Estimates, from a fitted model

# ML-estimated Debye temperature θ_D [K]; ML-estimated shear modulus G [GPa]
Ga₅Ni₈Al₃₆: 450 49.0
CrAs0.49Sb0.51 (P63/mmc): 350 60
NbHf₄O₅: 400 111
Mn2.61Cu0.05Rh5B2: 360 87
Ni₄AuLu: 310 69
Sn₁₀Cu₁₂In: 270 37.3
Co₂CuSi₃: 530 92
Nb₃As₂: 370 83